Surrogate-model predictions (not first-principles results):

crystal & space group & system & functional & remark & result \\
\hline
wurtz-stannite Cu$_{2}$HgSiSe$_{4}$ & - & Se-site N & ML-DD-RSH-CAM & further charges may be stable & acceptor ionization energy (-/0) 0.72 eV \\
β-Al0.75In0.25GaO3/β-Al0.75In0.5Sc0.75O3 on β-Al0.5In0.25Ga1.25O3(−201) & - & - & an ML model of a dielectric-dependent hybrid+SOC & this method failed a lab check & valence band step from β-Al$_{0.75}$In$_{0.5}$Sc$_{0.75}$O$_{3}$ to β-Al$_{0.75}$In$_{0.25}$GaO$_{3}$ -0.05 eV \\
indium(III) nitride & F$\bar{4}$3m & N antisite on the In site & ML-DD-RSH-CAM & further charges may be stable & acceptor ionization energy (-/0) 1.15 eV \\
CdHBr & P4/nmm & - & ML-r2SCAN+rVV10 & - & electron band mass 0.32 m_e \\
monolayer BiOBr contacted by As (0001) & - & - & ML-r2SCAN+rVV10 & - & unrelaxed work of separation W$_{sep}$ 0.24 J/m^2 \\
Al–Si–B–O–N glass (16.3 at.% Al, 14.6 at.% Si, 12 at.% B, 28.6 at.% O and 28.6 at.% N) & - & - & ML-r2SCAN with HSE06's shift & a learned potential made the glass; this method failed a lab check & predicted optical band gap E$_{g}$ from the Tauc plot 5.01 eV \\
LiCaInN$_{2}$(010) slab & P2$_{1}$/c & from the bulk band edges & ML-hybrid DFT (HSE06) & - & valence band maximum below the vacuum level 4.28 eV \\
K3Al2Sb3 & Cmcm & (010) surface & ML-DFT (r2SCAN) & - & surface energy 0.16 J/m^2 \\
Lu$_{3}$BO$_{6}$ & Ia$\bar{3}$d & at 300 K & ML-DFT (r2SCAN) & - & lattice thermal conductivity without isotope scattering 5.3 W m-1 K-1 \\
Al$_{18}$H$_{18}$N$_{8}$Pd & P$\bar{1}$ & - & ML-r2SCAN+rVV10 & - & effective hole mass 2.68 m_e \\
NbCoAl(013) slab & Imma & - & ML-DFT (r2SCAN) & - & WF 4.29 eV \\
CaAs2Se4 & P41212 & (211) surface, from the bulk band edges & ML-hybrid DFT (HSE06) & - & valence band maximum below the vacuum level 5.88 eV \\